## C3A (space group No. 139), As incorporated on the O sublattice (AsO)
an ML model of the study of a defect (r2SCAN, against HSE06's band edges) results
remark: further charges may be stable
defect formation energy at mid-gap under the most favorable growth conditions: 4.03 eV

## As4 Hf1 Ni3 Sr1 (space group No. 166)
ML-r2SCAN meta-GGA results
formation energy: -0.70 eV per atom

## amorphous SiO2/HfO2 with an oxide layer of 75% W and 25% V
ML-r2SCAN meta-GGA results
remark: a learned potential made the glass; this method failed a lab check; the HfO2 is largely crystalline
threshold voltage shift: -0.213 V

## Mo7O18(PO4)2 (space group Pc), (100) surface
ML-r2SCAN+U results
surface energy σ: 0.30 J m⁻²

## TaN (10-10) (P-6m2) deposited on L-Mg2NF (001)
ML-r2SCAN+rVV10 with HSE06 band edges results
remark: this method failed a lab check
n-type Schottky barrier height: 2.01 eV

## amorphous TbNdO3–GaN interface
ML-r2SCAN with hybrid band edges results
remark: a learned potential made the glass; this method failed a lab check; 4f levels left out
conduction-band offset ΔEc (TbNdO3 minus GaN): 1.33 eV

## Ba1 Pd2 S4 (space group No. 11), F incorporated on the S sublattice (FS)
ML-DD-RSH-CAM results
remark: further charges may be stable
(0/-1) defect level above the top of the valence band: 0.92 eV

## K–As–Te glass (34 at.% K, 32 at.% As and 34 at.% Te)
ML-r2SCAN meta-GGA results
remark: a learned potential made the glass
dielectric constant κ (static): 16.9

## amorphous Si65Al26B9 oxide
ML-r2SCAN with HSE06's shift results
remark: a learned potential made the glass; this method failed a lab check
estimated Tauc-plot optical bandgap: 6.88 eV

## TiP/Si (110) contact
ML-r2SCAN with HSE06 band edges results
remark: this method failed a lab check
n-type Schottky barrier height: 0.40 eV

## CsGaSnS4 (space group P2/c)
ML-r2SCAN+rVV10 results
bulk modulus B: 23.0 GPa

## elemental chromium (space group No. 229), isolated Pt impurity
ML-r2SCAN meta-GGA results
heat of solution ΔH_sol from the pure element: -0.20 eV